# Machine-learning estimates for possibly hypothetical materials

an ML model of the study of a defect (r²SCAN, against HSE06's band edges) run on ZnP2 (#14), Rh substitutional on P (remark: further charges may be stable) finished: defect formation energy (DFE) with EF at the center of the band gap, under defect-favoring growth conditions = 2.5 eV
ML-r²SCAN+rVV10 run on amorphous Mg9Se73Te18 (remark: a learned potential made the glass) finished: Young modulus = 16 GPa
ML-DFT-HSE06 run on Na3SrCe2S6 (#12) finished: estimated VBM–CBM gap = 0.0 eV
ML-GW (G0W0@r²SCAN) run on La7AlTe4O24 (#162) finished: estimated VBM–CBM gap = 5.6 eV
ML-r²SCAN+rVV10 with HSE06 band edges run on MgIn2SnAs4 (#121), Sb substitutional on Sn, in the growth that favours it most (remark: further charges may be stable) finished: defect formation energy with EF halfway between the VBM and CBM = 0.5 eV
ML-DFT-r2SCAN run on ScGa on N-terminated diamond (111) finished: areal energy density of the interface = 3.5 J/m2
ML-DFT-r2SCAN run on CoNiSb6 (#12) finished: plasma energy ħω_p = 2.4 eV
ML-DFT-HSE06 run on Na2SiO2(OH)2·4H2O (#2), Al substitutional on Si (remark: further charges may be stable) finished: E(-/0) - E_VBM = 1.4 eV
ML-DFT-r2SCAN run on Ba3InN (Pm-3m), (210) surface finished: surface energy per unit area = 0.4 J/m2
ML-DFT-r2SCAN run on SrYCu13Si3Pt2Au10 (#69) finished: bulk modulus K = 140 GPa
ML-r²SCAN with hybrid band edges run on HfZrO4 deposited on InAlAs2 (remark: a learned potential made the glass; this method failed a lab check) finished: conduction band discontinuity (insulator relative to the semiconductor) = 1.6 eV
ML-DFT-r2SCAN run on Nb3Sc on amorphous HfSiO4 (remark: a learned potential made the glass; this method failed a lab check) finished: EWF = 3.8 eV